Values estimated by a neural network (not simulated directly).

Calculations on a largely disordered Sc$_{3}$Zr/Al$_{2}$O$_{3}$ gate stack with ML-DFT (r2SCAN) (remark: a learned potential made the glass; this method failed a lab check) yield an EWF of 3.36 eV.
With ML-r2SCAN+rVV10, we obtain for C$_{13}$H$_{14}$F$_{2}$O$_{2}$Fe in P2$_{1}$, #4 a conduction-band effective mass of 8.3 m_e.
Calculations on the interface of Mg$_{0.125}$Cd$_{0.1875}$Zn$_{0.6875}$O with Mg$_{0.3125}$Cd$_{0.1875}$Zn$_{0.5}$O, strained to GaN (10$\bar{1}$0) with ML-HSE06+SOC (remark: this method failed a lab check) yield a conduction-band edge of Mg$_{0.3125}$Cd$_{0.1875}$Zn$_{0.5}$O above that of Mg$_{0.125}$Cd$_{0.1875}$Zn$_{0.6875}$O of 0.21 eV.
With ML-r2SCAN+D3, we obtain for amorphous Ge26S53Te21 (remark: a learned potential made the glass) an estimated band gap (tail states excluded) of 1.71 eV.
With ML-r2SCAN+rVV10 with HSE06 band edges, we obtain for Au(111) on Ti-ended CaTiO3(010) (orthorhombic perovskite structure) an n-SBH of 1.00 eV.
Calculations on chalcopyrite CuBS$_{2}$(110) on a tetragonal BaTiO$_{3}$(110) substrate with ML-r2SCAN+rVV10 with HSE06 band edges yield a valence-band edge of CuBS$_{2}$ above that of BaTiO$_{3}$ of 2.42 eV.
Calculations on InAs/In0.0625Ga0.9375As0.25Sb0.75 on GaSb(001) with ML-HSE06+SOC (remark: this method failed a lab check) yield a conduction-band edge of In$_{0.0625}$Ga$_{0.9375}$As$_{0.25}$Sb$_{0.75}$ above that of InAs of 0.57 eV.
Calculations on Pd6AuSn in P4/mmm with ML-DFT (r2SCAN) yield a plasma energy ħω_p of 4.79 eV.
Calculations on amorphous TiO$_{2}$/Al$_{2}$O$_{3}$/B$_{2}$O$_{3}$-doped SiO$_{2}$ (12.4 mol% TiO$_{2}$, 8.4 mol% Al$_{2}$O$_{3}$ and 3.9 mol% B$_{2}$O$_{3}$) with ML-r2SCAN+rVV10 (remark: a learned potential made the glass) yield a Young's modulus of 65 GPa.
With ML-r2SCAN+U, we obtain for YSiB$_{2}$O$_{5}$N in P$\bar{1}$, #2 an effective mass (holes) of 4.3 m_e.
Calculations on amorphous Sb17Sn7Ga76 with ML-r2SCAN with HSE06's shift (remark: a learned potential made the glass; this method failed a lab check) yield an estimated Tauc optical gap of 0.57 eV.
With ML-DFT (r2SCAN), we obtain for S as a dilute alloying solute in Cu in P4$_{1}$32, #213 a solution energy E$_{sol}$ (elemental solute reference) of 0.48 eV.
Calculations on a-Al$_{2}$O$_{3}$-MgO-ZrO$_{2}$-SiO$_{2}$ (35.1 mol% Al$_{2}$O$_{3}$, 17.6 mol% ZrO$_{2}$ and 9.5 mol% SiO$_{2}$, balance MgO) with ML-r2SCAN+rVV10 (remark: a learned potential made the glass) yield a Young's modulus of 132 GPa.
Calculations on the point defect V$_{La}^{0}$ in lanthanum silver fluoride LaAg$_{3}$F$_{12}$ in R$\bar{3}$c, #167 (in the lanthanum-rich limit) with ML-DFT (r2SCAN) yield a formation energy of 16.25 eV.
With ML-DFT (r2SCAN), we obtain for Ca2HfSbPSe in P4/mmm a bulk modulus of 66 GPa.
Calculations on intermetallic Ba$_{2}$La$_{6}$In in Pmmn, #59 with ML-DFT (r2SCAN) yield a plasma energy ħω_p of 1.72 eV.
With ML-r2SCAN+rVV10 with HSE06 band edges, we obtain for trigonal SrMg$_{2}$Sb$_{2}$(0001) contacted by orthorhombic Zr$_{2}$Se(010) (remark: this method failed a lab check) an n-SBH of 0.38 eV.
With an ML model of a dielectric-dependent hybrid+SOC, we obtain for SrHfO3/NaSbO3 on La0.5Y0.5ScO3(001) (remark: this method failed a lab check) a conduction-band edge of NaSbO$_{3}$ above that of SrHfO$_{3}$ of -3.65 eV.
Calculations on intermetallic Zr$_{2}$Co$_{3}$Pt in R$\bar{3}$m, #166 with ML-DFT (r2SCAN) yield an enthalpy of formation of -0.45 eV/atom.
With ML-hybrid DFT (HSE06), we obtain for Ga$_{3}$HoO$_{3}$N$_{2}$ in P6$_{3}$/mmc, #194 an enthalpy of formation of -1.71 eV/atom.
With ML-DFT (r2SCAN), we obtain for the cobalt zirconium nitride Co$_{3}$ZrN in Pm$\bar{3}$m, #221 a shear elastic modulus of 106 GPa.
With ML-r2SCAN+rVV10, we obtain for the potassium sodium chloride KNa$_{2}$Cl$_{3}$ in P$\bar{3}$m1, #164 (temperature: 300) an isotope-pure κ$_{ph}$ at T = 300 K, averaged over directions (BTE, r2SCAN) of 1.76 W/(m·K).
Calculations on an Al(111)/KTaO$_{3}$(110) (cubic perovskite type) stack with ML-r2SCAN+rVV10 with HSE06 band edges yield an n-SBH of -0.56 eV.
Calculations on orthorhombic Cs$_{2}$P$_{3}$(001) contacted by fcc Co(100) with ML-r2SCAN+rVV10 with HSE06 band edges (remark: this method failed a lab check) yield an n-SBH of 1.39 eV.